# Predictions of a model fitted to DFT for materials that may not exist (not first-principles results)

C12H8CdN2O4S in P-42_1m, No. 113 was studied in ML-DFT (r2SCAN), where its high-frequency dielectric constant ε_∞ (r2SCAN) equals 3.10.

Within ML-hybrid DFT (HSE06), FeGaRh2O6 in R3, No. 146 is found to have an ε_inf of 6.80.